formula, space group, system, functional, remark, result
monoclinic Fr2NaEuBr6, "P2_1, monoclinic", -, ML-r2SCAN+rVV10, -, electron effective mass m* 9.6 m_e
monoclinic BaSr5Te6, "C2/m, monoclinic", -, ML-r2SCAN+rVV10, without LO-TO splitting, highest optical phonon frequency at Γ 146 cm^-1
hexagonal YCo3Ge2, "P6/mmm, hexagonal", -, ML-DFT-r2SCAN, -, formation enthalpy -0.34 eV per atom
hexagonal Pm3Dy, "P6_3/mmc, hexagonal", -, ML-DFT-r2SCAN, -, shear modulus G 20.0 GPa
MgSc2F8, C2/m, -, ML-DFT-r2SCAN, -, B_0 109 GPa
PbTi3O7(001) with a Ca(111) overlayer, -, -, ML-r2SCAN+rVV10, this method failed a lab check, separation work 2.88 J/m2
tetragonal Hg2ZnIn6P5S4, "I-4m2, tetragonal", -, ML-r2SCAN+rVV10, -, shear modulus G 20.3 GPa
largely disordered Ti3Ni–a-Al2O3 interface, -, -, ML-DFT-r2SCAN, a learned potential made the glass; this method failed a lab check, effective metal work function 3.68 eV
amorphous Zn67W22Ge11 oxide, -, -, ML-r2SCAN+rVV10, a learned potential made the glass, mass density 5.84 g/cm^3
cubic HfRuGaTi, "F-43m, cubic", "paired Ga-on-Ru and Ru-on-Ga antisites, charge: 0", ML-DFT-r2SCAN, -, total energy change on exchanging the positions of two nearby atoms 0.23 eV
Bi3Hf–a-SiO2 interface, -, -, ML-DFT-r2SCAN, a learned potential made the glass, unrelaxed work of separation 0.08 J/m2
rhombohedral Ba4PdO6, "R-3c, rhombohedral", -, ML-DFT-r2SCAN, without LO-TO splitting, highest optical phonon frequency at Γ 495 cm^-1